These calculated values have been blurred a little, so none is exact.

What does approximate r2SCAN meta-GGA give for the migration energy (E<sub>m</sub>) for three-dimensional transport of Cr diffusing interstitially in rhombohedral AlLaO<sub>3</sub> (q=+2, unpaired electrons: 4)? 1.7 eV.
For a GaP(100) [F-43m]/BiInO<sub>3</sub>(100) [Pna2<sub>1</sub>] junction, the ΔE<sub>c</sub> (GaP relative to BiInO<sub>3</sub>) at the approximate r2SCAN+rVV10 with HSE06 band edges level of theory is about -0.3 eV.
Approximate r2SCAN (Ansatz, unrelaxed, k points: 2) | the B-for-Ge substitution at plane 2, site 2 (4-fold coordinated by Ge) in a-Ti<sub>0.50</sub>Ge<sub>0.50</sub>-on-Ge contact sample 1 | change in n-type Schottky barrier height | 0.37 eV
The approximate HSE06+SOC result for the ΔE<sub>c</sub> (Al<sub>0.5625</sub>Ga<sub>0.4375</sub>As<sub>0.6875</sub>P<sub>0.3125</sub> relative to GaAs<sub>0.625</sub>P<sub>0.375</sub>) of the GaAs<sub>1−x</sub>P<sub>x</sub> (x = 0.375)/Al<sub>0.5625</sub>Ga<sub>0.4375</sub>As<sub>0.6875</sub>P<sub>0.3125</sub> heterojunction (substrate: GaAs(110)) is about 0.2 eV.
If approximate r2SCAN meta-GGA is used for migration of the N<sub>O</sub>–V<sub>O</sub> pair in zircon-type HfSiO<sub>4</sub> (q=+1) (remark: In r2SCAN a form with the empty site further from the guest, or the host further rearranged, lies up to 0.4 eV below the lowest compact form), the resulting upper limit of the migration energy for three-dimensional diffusion is 2.55 eV.
For Cd in place of Ga or In at the interface of In0.5Ga0.5P on GaAs(001) (0.78×10¹⁴ per cm²), approximate r2SCAN meta-GGA gives the segregation energy from bulk GaAs as about -0.09 eV.
In approximate HSE06 hybrid DFT, the migration energy (E<sub>m</sub>) for three-dimensional transport associated with C diffusing interstitially in zinc-blende GaP (q=+2) is about 1.43 eV.
For Ca migration by the vacancy mechanism in Sc2O3 (Ia-3, bixbyite, on Sc's site, paired with a vacancy of Sc, charge -4) (remark: The guest and the vacancy have formal charges of one sign, so they may repel, and be kept together only by the definition), the highest solute-jump saddle-point energy E<sub>sp</sub> expected from approximate r2SCAN meta-GGA is about 1.8 eV.
If approximate r2SCAN meta-GGA is used for the Li impurity in Rh at T = 900 K, the resulting grain boundary segregation free energy is -0.13 eV.
The value we adopt for the approximate HSE06 hybrid DFT segregation energy from bulk In<sub>0.5</sub>Al<sub>0.5</sub>P of Mn in place of Al, Ga or In at the interface of In0.5Al0.5P on In0.5Ga0.5P(001) (1.55×10¹⁴ per cm²) is about -0.11 eV.
Q: What is the approximate r2SCAN+rVV10 with HSE06 band edges ΔE<sub>v</sub> (BN relative to PbO) for the 2D heterostructure PbO/BN (remark: this method failed a lab check: barrier for holes)? A: -1.56 eV.
